Machine-learning estimates, not calculations

Calculations on the R-3m RbDyS<sub>2</sub>(0001)/I-42d CuInSe<sub>2</sub>(101) interface with ML-predicted r²SCAN+rVV10 yield a work of separation of 0.29 J/m2.
With ML-predicted r²SCAN+rVV10, we obtain for the Pbam Ru<sub>5</sub>Si<sub>3</sub>(100)/Pnma ZrPtGe(101) interface a work of separation of 4.78 J/m2.
With ML-predicted r²SCAN+rVV10, we obtain for Pm-3m HoHg(110) on Pnma BaI2(001) (remark: this method failed a lab check: work of separation) a work of separation of 0.78 J/m2.
With ML-predicted r²SCAN+rVV10, we obtain for R-3m KErS2(10-14) on I4/mmm Cs2HgO2(110) a work of separation of 0.53 J/m2.